Machine-learning estimates, not calculations

With ML-predicted r2SCAN+rVV10, we obtain for Im-3m K(110) on Im-3m Fe(111) a work of separation of 0.8 J/m². With ML-predicted r2SCAN+rVV10, we obtain for Fd-3m LuIr2(100) on Cmcm HfTe5(010) a work of separation of 1.7 J/m². Calculations on Zr5Al3C(10-10) (P6_3/mcm)/Ag(110) (Fm-3m) with ML-predicted r2SCAN+rVV10 yield a work of separation of 2.5 J/m². With ML-predicted r2SCAN+rVV10, we obtain for Ag(100) (Fm-3m)/Nb3Pt(110) (Pm-3n) a work of separation of 2.9 J/m². Calculations on In(001) (I4/mmm)/Ca2Si(001) (Pnma) with ML-predicted r2SCAN+rVV10 (remark: this method failed a lab check: work of separation) yield a work of separation of 1.3 J/m². Calculations on Yb(100) (Fm-3m)/RbF(100) (Fm-3m) with ML-predicted r2SCAN+rVV10 (remark: this method failed a lab check: work of separation) yield a work of separation of 0.6 J/m². With ML-predicted r2SCAN+rVV10, we obtain for PdSi(111) covered by Nb(110) (remark: this method has passed no lab check, and failed one on pairs that react) a work of separation of 3.8 J/m². Calculations on LaRu2(100) (Fd-3m)/ZnGeAs2(100) (I-42d) with ML-predicted r2SCAN+rVV10 (remark: this method failed a lab check: work of separation) yield a work of separation of 3.2 J/m². Calculations on ThNiSn(110) (F-43m)/ZnSiAs2(110) (I-42d) with ML-predicted r2SCAN+rVV10 yield a work of separation of 1.7 J/m². With ML-predicted r2SCAN+rVV10, we obtain for FeAl3Si2(100) (Pbcn)/ZrSiO4(110) (I4_1/amd) (remark: this method failed a lab check: work of separation) a work of separation of 1.3 J/m². Calculations on RuAl(110) (Pm-3m)/Cr3C2(100) (Pnma) with ML-predicted r2SCAN+rVV10 yield a work of separation of 4.6 J/m². Calculations on PbTiO3(210) (P4mm)/InS(010) (Pnnm) with ML-predicted r2SCAN+rVV10 yield a work of separation of 1.1 J/m². Calculations on P63/mmc Mg(10-10) on Fd-3m HfW2(110) with ML-predicted r2SCAN+rVV10 yield a work of separation of 2.9 J/m². Calculations on Pnma Ni2Si(001) on Fm-3m AcH2(111) with ML-predicted r2SCAN+rVV10 yield a work of separation of 2.4 J/m². With ML-predicted r2SCAN+rVV10, we obtain for Pt2B(0001) (P6_3/mmc)/Li2ZrF6(20-21) (P-31m) (remark: this method failed a lab check: work of separation) a work of separation of 0.3 J/m². With ML-predicted r2SCAN+rVV10, we obtain for Ti3AlC(110) (Pm-3m)/LiZnN(110) (F-43m) (remark: this method failed a lab check: work of separation) a work of separation of 3.4 J/m². Calculations on B(11-20) (R-3m)/CaMg2As2(10-11) (P-3m1) with ML-predicted r2SCAN+rVV10 yield a work of separation of 1.3 J/m². Calculations on FeS2(100) (Pa-3)/AlGaAs2(112) (P-4m2) [zincblende (110)] with ML-predicted r2SCAN+rVV10 yield a work of separation of 0.9 J/m². Calculations on CdSe(100) (F-43m)/Ba2PbO4(001) (I4/mmm) with ML-predicted r2SCAN+rVV10 yield a work of separation of 0.8 J/m². With ML-predicted r2SCAN+rVV10, we obtain for Pm-3m ErMg(110) on Fd-3m LaRh2(110) a work of separation of 3.2 J/m². Calculations on MoO2(010) covered by V(110) with ML-predicted r2SCAN+rVV10 (remark: this method has passed no lab check, and failed one on pairs that react) yield a work of separation of 4.7 J/m². Calculations on P-421c Pd4Se(001) on Fm-3m MgSe(100) with ML-predicted r2SCAN+rVV10 (remark: this method failed a lab check: work of separation) yield a work of separation of 1.6 J/m². Calculations on C-terminated WC(0001) covered by CoAl(110) with ML-predicted r2SCAN+rVV10 (remark: this method has passed no lab check, and failed one on pairs that react) yield a work of separation of 5.6 J/m². Calculations on BaCu4S3(010) (Cmcm)/HfSe2(0001) (P-3m1) with ML-predicted r2SCAN+rVV10 yield a work of separation of 0.5 J/m². With ML-predicted r2SCAN+rVV10, we obtain for R-3m Bi2Se3(0001) on Fm-3m Rb2PbCl6(111) a work of separation of 0.2 J/m². Calculations on Pb(100) (Fm-3m)/KNbO3(100) (Amm2) with ML-predicted r2SCAN+rVV10 (remark: this method failed a lab check: work of separation) yield a work of separation of 0.3 J/m². Calculations on KErS2(10-14) (R-3m)/ThO2(110) (Fm-3m) with ML-predicted r2SCAN+rVV10 yield a work of separation of 1.1 J/m². Calculations on I4/m Nb5Se4(100) on P-31m Ta2N(10-10) with ML-predicted r2SCAN+rVV10 yield a work of separation of 1.5 J/m². Calculations on ScGe(111) (Cmcm)/YCu5(10-10) (P6/mmm) with ML-predicted r2SCAN+rVV10 yield a work of separation of 2.3 J/m². Calculations on P21/c HfO2(10-1) on Ibam Ba2ZnAs2(110) with ML-predicted r2SCAN+rVV10 yield a work of separation of 0.9 J/m². Calculations on Sn(100) on NbC(110) (rock salt structure) with ML-predicted r2SCAN+rVV10 (remark: this method has passed no lab check, and failed one on pairs that react) yield a work of separation of 2.3 J/m². Calculations on P-3m1 CaMg2N2(0001) on Pnnm OsAs2(010) with ML-predicted r2SCAN+rVV10 yield a work of separation of 0.8 J/m².